Rough figures, taken from calculations and perturbed at random

Interstitial H in the first coordination shell of substitutional Sn on the Ga site in hexagonal GaN was studied in approximate HSE06, where its equilibrium binding energy at the valence band's top equals -0.23 eV.
The O monovacancy directly beside Ba at a site normally held by Hf in monoclinic HfO2 was studied in approximate HSE06 (remark: the host may rearrange around Ba_Hf(0)), where its binding energy of the neutral pair equals 7.48 eV.
The first-neighbour pair formed by the La_Hf substitutional defect and Y on the Zr sublattice in Hf0.5Zr0.5O2 in hafnia's polar orthorhombic form, with Hf and Zr in alternate (001) planes was studied in approximate HSE06 (remark: the host may rearrange around La_Hf–Y_Zr(+2); the host may rearrange around La_Hf(+2); the host may rearrange around Y_Zr(+1)), where its pair binding energy for a Fermi level at the host's own trapped hole's level equals 0.24 eV.
The 1NN complex of the Cu interstitial with a single La atom replacing Al in α-Al2O3 (R-3c) was studied in approximate HSE06 (remark: La_Al–Cu_i(+2) is lower with its parts further apart), where its fixed-charge binding energy for La_Al(0) + Cu_i(+2) → La_Al–Cu_i(+2) equals 0.17 eV.
The B_Ga-S_As pair in zinc-blende GaAs (F-43m) was studied in approximate HSE06, where its binding energy for B_Ga(0) + S_As(+1) + e⁻ → B_Ga–S_As(0) equals -0.24 eV.
Within approximate HSE06, the 1NN complex of Te occupying one Si site with the V_Si defect in c-Si is found to have a binding energy for Te_Si(+2) + v_Si(-1) → Te_Si–v_Si(+1) of 2.73 eV.
Within approximate HSE06, Al substituting for Ga in the first coordination shell of Mg occupying one Ga site in beta-Ga2O3 (C2/m) is found to have a defect-pair binding energy for Al_Ga(0) + Mg_Ga(-1) → Al_Ga–Mg_Ga(-1) of -0.23 eV.